These calculated values have been blurred a little, so none is exact

Within approximate DFT-HSE06, Mn on Ga's site next to a vacancy of Ga in wurtzite GaN (P63mc) is found to have a transition level above valence band (-1/-2) of 2.04 eV.
A nearest-neighbor C_O–Mg_Ga pair in β-Ga2O3 (#12) was studied in approximate DFT-HSE06 (remark: the host may rearrange around C_O–Mg_Ga(+1)), where its transition level above valence band (+1/0) equals 3.36 eV.
A nearest-neighbor Hf_Ge–V_Ge pair in α-quartz GeO2 (#152) was studied in approximate DFT-HSE06 (remark: Hf_Ge–v_Ge(-2) can rearrange into a lower defect), where its transition level above valence band (-1/-2) equals 3.97 eV.
A nearest-neighbor C_O–Cu_i pair in α-quartz SiO2 was studied in approximate DFT-HSE06, where its transition level above valence band (+1/0) equals 3.72 eV.
A nearest-neighbor B_Si–V_O pair in sinoite (Si2N2O) was studied in approximate DFT-HSE06, where its transition level above valence band (+1/0) equals 2.44 eV.
Within approximate DFT-HSE06, a nearest-neighbor Cl_Se–V_W pair in 2H-WSe2 (#194) is found to have a transition level above valence band (0/-1) of 0.66 eV.
A nearest-neighbor C_Si–Cl_i pair in Si was studied in approximate DFT-HSE06 (remark: the host may rearrange around C_Si–Cl_i(0)), where its transition level above valence band (0/-1) equals 1.22 eV.
Within approximate DFT-HSE06, Al on Zr's site next to Ti on Hf's site in HfZrO4 (Pc) (an ordered alloy) is found to have a transition level above valence band (-2/-3) of 5.53 eV.